Estimates, from a fitted model

# ML-estimated θ_D [kelvin]
Nb2Si6Ni6B 469
Lu0.16Sc0.84PdSi 339
In0.1Al0.9Sb 280
As12Os4Yb 329
Ru4Fe2O 393
BeSnP2 441
NdCo9Ge4 380
CuIr2Te3.9S0.1 160
Ge0.42In0.58Te 176
Ce3Ga13Co4 315
Ca5Nb3Al9Mo12 371
HoNi3C 309
C2/m Na3SiSe3 223
AlInO3 605
Ge2OS 266
Hf0.87Ta0.13 196
LiTi2C 472
AlPtP8 494
MgNNi3 342
In12Ir4Ru 245
TiMn2Ge 461
CrSnTe3 181
Cs0.89Rh3.6Ir0.4P12 447
NbCo 382
Ca11Cd6Sb12 236
CsBaPdC2 165
FeNi2O2 370
Mn2.15B1.98Ir5O0.02 293
P4/nmm NaNiAs 259
HoSTiVZr 284
In0.91Fe0.09Sb 197
RbTe2 133